Estimates for ideal, clean interfaces

ML-estimated r2SCAN+rVV10 run on MgTe2(110) (Pa-3) covered by Cu6Sn5(100) (C2/c) (remark: this method failed a lab check: work of separation) finished: work of separation W_sep = 1.09 J/m2
ML-estimated r2SCAN+rVV10 run on HfO2(110) (Fm-3m) covered by RhF3(01-12) (R-3c) finished: work of separation W_sep = 1.18 J/m2
ML-estimated r2SCAN+rVV10 run on Fm-3m La(100) on P63/mmc SrCuAs(10-10) (remark: this method failed a lab check: work of separation) finished: work of separation W_sep = 1.55 J/m2
ML-estimated r2SCAN+rVV10 run on Mo(110) bonded to LaGaO3(120) (remark: this method failed a lab check: a work of adhesion's change between two substrates) finished: work of separation W_sep = 1.92 J/m2
ML-estimated r2SCAN+rVV10 run on GaSb(111)A (F-43m) covered by Mg(0001) (P63/mmc) (remark: this method failed a lab check: work of separation) finished: work of separation W_sep = 0.95 J/m2
ML-estimated r2SCAN+rVV10 run on Fmmm Cs2P3(111) on R3m KBrO3(11-20) finished: work of separation W_sep = 0.54 J/m2
ML-estimated r2SCAN+rVV10 run on Pt5Se4(001) (P21/c) covered by Sn(100) (I41/amd) finished: work of separation W_sep = 1.22 J/m2
ML-estimated r2SCAN+rVV10 run on P4/mmm CuAu(110) on Fm-3m Ac(110) finished: work of separation W_sep = 2.62 J/m2
ML-estimated r2SCAN+rVV10 run on P63/mmc Ti(0001) on P4/nmm ZrSiSe(001) finished: work of separation W_sep = 2.61 J/m2
ML-estimated r2SCAN+rVV10 run on Pnma LaCrO3(001) on Pnma CaTiO3(100) finished: work of separation W_sep = 3 J/m2
ML-estimated r2SCAN+rVV10 run on Bi2SiO5(110) (Cmc21) covered by CaTiO3(010) (Pnma) finished: work of separation W_sep = 1.24 J/m2
ML-estimated r2SCAN+rVV10 run on Cu(111) bonded to PtSi(210) (remark: this method has passed no lab check, and failed one on pairs that react) finished: work of separation W_sep = 2.7 J/m2
ML-estimated r2SCAN+rVV10 run on Co(10-11) (P63/mmc) covered by WSi2(001) (I4/mmm) finished: work of separation W_sep = 4.5 J/m2
ML-estimated r2SCAN+rVV10 run on LaRh2(111) (Fd-3m) covered by Pd(100) (Fm-3m) finished: work of separation W_sep = 3.46 J/m2
ML-estimated r2SCAN+rVV10 run on TiAl3(001) (I4/mmm) covered by Sr(10-10) (P63/mmc) finished: work of separation W_sep = 1.69 J/m2
ML-estimated r2SCAN+rVV10 run on Co(10-10) (P63/mmc) covered by NbPd3(112) (I4/mmm) finished: work of separation W_sep = 4.1 J/m2